Estimates, from a fitted model

# ML-estimated band gap [eV]; ML-estimated formation enthalpy [eV/atom]
Ni4SO3: 2.1 -1.0
BaLi1.95Na0.05SiSe4: 3.2 -1.4
K3Nd(SbS4)2: 2.1 -1.1
Aea2 Gd4InSbS8.55Se0.45: 2.2 -1.7
CeH4(NF)2: 3.6 -1.6
CeEr0.64Tm0.36S3: 1.3 -2.4
Ba2SmInTe2.9Se2.1: 1.7 -1.6
Ag0.6175Na0.0325Bi0.45I2: 1.7 -0.38
Er3CuSnS7: 2.1 -1.6
Cs2MgSn3Te8: 1.1 -0.60
Mg5Pt2F2O8: 3.0 -2.4
Dy2Cd3P4Se16: 2.0 -0.68
RbSb3(SO6)2: 4.3 -1.6
Sr2CaN2: 1.8 -0.79
BiP2H18C6Cl3: 3.6 -0.12
Sr2Ni0.87Mg0.13WO6: 3.2 -2.7